Output of a DFT surrogate (not simulated directly).

ML-r²SCAN with HSE06 band edges gives Cd deposited on AlGaN<sub>2</sub>(0001) (remark: this method failed a lab check) an E<sub>c</sub> − E<sub>F</sub> at the interface of 1.44 eV.
ML-r²SCAN gives GaTiMn<sub>2</sub> (space group Fm-3m) a formation energy from the elements of -0.30 eV atom⁻¹.
ML-r²SCAN predicts that Y<sub>5</sub>Si<sub>3</sub> deposited on GaN(0001) has a specific interface energy γ<sub>i</sub> of 0.28 J m⁻².
ML-HSE06 + spin-orbit coupling gives the AlAsSb (93.75% Sb)–InGaP (31.25% In) heterointerface grown on GaAs(001) (remark: this method failed a lab check) a VBO (AlAs<sub>0.0625</sub>Sb<sub>0.9375</sub> − In<sub>0.3125</sub>Ga<sub>0.6875</sub>P) of 1.06 eV.
ML-r²SCAN+U gives Au<sub>3</sub>Ba<sub>6</sub>O (space group Cmc2<sub>1</sub>) an estimated bandgap of 0.00 eV.
ML-r²SCAN+rVV10 gives the (110) surface of Li2MgBr4 (space group Pbam) an E<sub>surf</sub> of 0.29 J m⁻².
ML-DD-RSH-CAM gives the sulfur self-interstitial (S<sub>i</sub>) in Al<sub>4</sub>Be<sub>4</sub>SbS<sub>7</sub> (space group P1) (remark: further charges may be stable) a (+/0) CTL above the VBM of 0.60 eV.
ML-r²SCAN0 gives Cu2ZnTiO4 (space group C2/m) (remark: without LO-TO splitting) a highest optical phonon frequency at Γ of 745 cm-1.
ML-r²SCAN predicts that the interface between Zr<sub>3</sub>Ru and amorphous SiO<sub>2</sub> (remark: a learned potential made the glass; this method failed a lab check) has an effective workfunction Φ<sub>eff</sub> of 3.60 eV.
ML-r²SCAN predicts that melt-quenched amorphous Fe<sub>0.62</sub>P<sub>0.2</sub>Co<sub>0.18</sub> (remark: a learned potential made the glass) has a mass density of 7.35 g cm⁻³.
ML-r²SCAN predicts that SbH<sub>3</sub>C<sub>2</sub>O<sub>4</sub>F<sub>6</sub> (space group Cc) has a m<sub>e</sub>* of 9.4 mₑ.
ML-r²SCAN predicts that CoTi<sub>16</sub>Si<sub>31</sub> (space group C2) has a shear modulus μ of 122 GPa.
ML-r²SCAN gives SnCuTaCaAs<sub>3</sub> (space group P1) a plasma energy ħω_p of 2.75 eV.
ML-r²SCAN+rVV10 with HSE06 band edges predicts that FeSe<sub>2</sub>(010) [Pnnm] on top of La<sub>2</sub>O<sub>3</sub>(0001) [P-3m1] has a VBO (FeSe<sub>2</sub> − La<sub>2</sub>O<sub>3</sub>) of 1.62 eV.
ML-r²SCAN gives BaSiB2S6 (space group P1) a m<sub>e</sub>* of 0.84 mₑ.
ML-r²SCAN+rVV10 with HSE06 band edges predicts that the 1L-arsenene/Co(0001) interface (remark: this method failed a lab check) has an E<sub>c</sub> − E<sub>F</sub> at the interface of 0.74 eV.
ML-r²SCAN with HSE06 band edges predicts that a nickel-for-copper substitution (Ni<sub>Cu</sub>) in CuF<sub>2</sub> (space group Pbcn) (growth conditions most conducive to defect formation) (remark: further charges may be stable) has a defect formation energy at mid-gap of 0.47 eV.
an ML model of the study of adsorption in HSE06 (starting from r²SCAN's structures) gives the (130) surface of Zr3GeN (space group Cmcm) a H adsorption energy (HSE06) of -1.57 eV.
ML-r²SCAN predicts that Y2NiIn8 (space group P4/mmm) has a shear modulus μ of 31.9 GPa.
ML-r²SCAN+rVV10 predicts that Ta<sub>3</sub>Se<sub>4</sub>Te<sub>2</sub> (space group C2/m) has a shear modulus μ of 27.0 GPa.
ML-r²SCAN on a learned potential's paths predicts that sulfur diffusing interstitially in Ge<sub>3</sub>AsS<sub>2</sub> (space group P-3m1) (path: the easiest) has a migration energy barrier of 0.51 eV.
ML-r²SCAN+rVV10 predicts that In<sub>2</sub>MgSe<sub>4</sub> (space group P-3m1) has an estimated bandgap of 0.74 eV.
ML-HSE06 + spin-orbit coupling predicts that the In<sub>0.8125</sub>Al<sub>0.125</sub>Ga<sub>0.0625</sub>As–In<sub>0.25</sub>Al<sub>0.75</sub>As<sub>0.375</sub>Sb<sub>0.625</sub> heterointerface grown on GaSb(001) (remark: this method failed a lab check) has a VBO (In<sub>0.8125</sub>Al<sub>0.125</sub>Ga<sub>0.0625</sub>As − In<sub>0.25</sub>Al<sub>0.75</sub>As<sub>0.375</sub>Sb<sub>0.625</sub>) of -0.13 eV.
ML-r²SCAN+rVV10 predicts that NbAu<sub>2</sub>(10-11) [P6/mmm] deposited on AlSb(110) [F-43m] (remark: this method failed a lab check) has a W<sub>sep</sub> of 1.81 J m⁻².
ML-HSE predicts that Ir<sub>2</sub>CeBa<sub>4</sub>O<sub>12</sub> (space group R-3m) has a static dielectric constant ε<sub>0</sub> of 26.1.
ML-HSE06 + spin-orbit coupling predicts that the GaAs–Al<sub>0.5</sub>Ga<sub>0.5</sub>As<sub>0.75</sub>Sb<sub>0.25</sub> heterointerface grown on InAs(001) (remark: this method failed a lab check) has a CBO (Al<sub>0.5</sub>Ga<sub>0.5</sub>As<sub>0.75</sub>Sb<sub>0.25</sub> − GaAs) of 0.60 eV.
ML-HSE06 + spin-orbit coupling predicts that In0.3125Ga0.6875As0.4375P0.125Sb0.4375/In0.8125Al0.1875As0.9375P0.0625 on InAs0.75P0.25(001) (remark: this method failed a lab check) has a CBO (In<sub>0.8125</sub>Al<sub>0.1875</sub>As<sub>0.9375</sub>P<sub>0.0625</sub> − In<sub>0.3125</sub>Ga<sub>0.6875</sub>As<sub>0.4375</sub>P<sub>0.125</sub>Sb<sub>0.4375</sub>) of -0.15 eV.
ML-PBEsol+U gives Sr6ZnOs2O12 (space group Cm) a static dielectric constant ε<sub>0</sub> of 20.8.
ML-r²SCAN gives NbB on β-Ga2O3(100) a specific interface energy γ<sub>i</sub> of 0.97 J m⁻².
ML-r²SCAN+rVV10 gives glassy Ge<sub>0.5</sub>Si<sub>0.28</sub>S<sub>0.22</sub> (remark: a learned potential made the glass) a mass density of 3.85 g cm⁻³.
ML-r²SCAN predicts that the Mo<sub>2</sub>Sn<sub>3</sub>O<sub>12</sub> (0001) surface (space group R-3) has a VBM depth below vacuum of 8.88 eV.
an ML model of a learned potential predicts that glassy Se<sub>0.74</sub>Si<sub>0.18</sub>As<sub>0.08</sub> has a mass density of 3.54 g cm⁻³.